Machine-learning estimates, not calculations

{"compound": "monoclinic InGaZnO4", "space_group": "P2/m", "system": "pair made of Mg replacing Ga and W replacing Ga, compositionally ordered alloy", "method": "ML-HSE06", "remark": "shallow levels aren't counted", "transition level above valence band (+1/0) [eV]": 2.95}